Properties predicted by machine learning

With ML-DFT-r2SCAN, we obtain for Ga<sub>6</sub>Zn (R-3, #148) a hydrostatic bulk modulus of 57 GPa.